Values estimated by a neural network for possibly hypothetical materials (not first-principles results).

According to ML-r2SCAN+rVV10, a film of Ru(10-11) on perovskite CaSnO₃(001) (remark: this method failed a lab check) has a work of separation W_sep of 2.5 J/m².

According to ML-r²SCAN, Ni₃Ti on an amorphous SiO₂ substrate (remark: a learned potential made the glass) has an unrelaxed W_sep of 1.2 J/m².

According to ML-HSE06+D3, Si₄SeS₇ in C2/c has a formation energy from the elements of -0.7 eV atom⁻¹.

According to ML-DD-RSH-CAM, S on Ga's site in Ga2S3 in I41/amd (remark: further charges may be stable) has a (-1/0) defect level above the top of the valence band of 1.4 eV.

At the ML-r2SCAN+rVV10 level, a film of Rb₂S(110) on HgCdTe₂(001) [zincblende (100)] (remark: this method failed a lab check) shows a work of separation W_sep of 0.5 J/m².

At the ML-r2SCAN+rVV10 with HSE06 band edges level, PdCoO₂(01-15)/hexagonal CdSe(10-10) (remark: this method failed a lab check) shows a Schottky barrier to the conduction band of 0.1 eV.

According to ML-r2SCAN+rVV10, Co(0001) bonded to orthorhombic perovskite-type NaTaO₃(001) (remark: this method failed a lab check) has a work of separation W_sep of 1.2 J/m².

At the ML-r²SCAN level, the (011) surface of NiNdGe₂ in Cmcm shows an E_vac − EF of 3.5 eV.